# A fitted model's guesses for real and hypothetical materials (not first-principles results)

- amorphous La59Y32Zr9 oxide: ML-r²SCAN (remark: a learned potential made the glass) dielectric constant κ (static) 23.8